Properties predicted by machine learning for real and hypothetical materials (not first-principles results):

With ML-r²SCAN, we obtain for Sc₈Mn₂Pt₅Rh₅ (space group P4̄3m, cubic) a predicted bandgap of 0.00 eV. Calculations on Ca2Th10Bi10Pb3S10 (space group R-3) with ML-r2SCAN+rVV10 yield a ΔEf of -1.41 eV atom⁻¹. With ML-r2SCAN+rVV10, we obtain for Ta(110) on top of TaN-terminated TaN(112̄1) (ε-TaN type) (remark: this method failed a lab check) an interface separation energy of 3.96 J/m2. With ML-r²SCAN, we obtain for BaCaS₂ (space group Fd3̄m, cubic) a predicted bandgap of 2.52 eV. Calculations on Cd₅SeS₄ (space group Fmmm, orthorhombic) with ML-r²SCAN yield a mh* of 0.57 m_0. Calculations on PtSi₂As₄ (space group R3, rhombohedral) with ML-r2SCAN+rVV10 yield a predicted bandgap of 0.59 eV. Calculations on Cu₄In₅ (1 5 0) (space group Cmmm, orthorhombic) with ML-r2SCAN+rVV10 yield a surface energy of 0.92 J/m2. Calculations on TlPSeO₂ (space group Immm, orthorhombic) with ML-r2SCAN+rVV10 yield a conduction-band effective mass of 0.58 m_0. Calculations on Ge₄₇Si₇Se₄₆ glass with ML-r2SCAN+rVV10 (remark: a learned potential made the glass) yield an energy of formation ΔEf of -0.12 eV atom⁻¹. With ML-r2SCAN+rVV10 with HSE06 band edges, we obtain for the cubic LaRu₂(110)/pyrite-type PtAs₂(110) contact (remark: this method failed a lab check) a barrier height ΦBn of 0.34 eV. With ML-r²SCAN, we obtain for neutral V(Ni) in Ti₄NiPd₃ (space group Pmm2, orthorhombic) (Ni-rich growth conditions) a ΔEf of 2.14 eV. Calculations on NaIrF₆ (space group P1̄, triclinic) with ML-r2SCAN+U+rVV10 yield a bulk modulus B0 of 24.6 GPa. With ML-r2SCAN+D3, we obtain for Ge₁₈Si₉Te₇₃ glass (remark: a learned potential made the glass) a per-atom formation energy of 0.06 eV atom⁻¹. Calculations on Cr₂InMo₄As₂PdRu₂ (0 0 1) (space group C2/c, monoclinic) with ML-r²SCAN yield a surface energy of 1.34 J/m2. Calculations on C₉H₇Mo₂N₇O₆ (space group P1̄, triclinic) with ML-HSE06 yield a predicted bandgap of 3.13 eV. Calculations on Sn16O31 (space group Fmm2) with ML-r2SCAN+rVV10 yield a predicted bandgap of 1.03 eV.